ML estimates for materials that may not exist (not first-principles results).

Calculations on amorphous Ge42Y40Al18 oxide with ML-r2SCAN+rVV10 (remark: a learned potential made the glass) yield a gravimetric density of 4.63 g/cm³.